formula & symmetry & case & method & surface energy [J/m²] \\
\hline
cubic pyrochlore Cd2Nb2O7 & - & (100) slab & ML-r2SCAN & 1.3 \\
CaPtGe2 (calcium platinum germanide) & #63 & (001) slab & ML-r2SCAN & 0.9 \\
Ni6Ga2O9 (nickel gallium oxide) & #148 & (2-1-16) slab & ML-r2SCAN & 1.2 \\
Mg2Ir5GePd2 & P4/mbm & (201) surface & ML-r2SCAN & 1.8 \\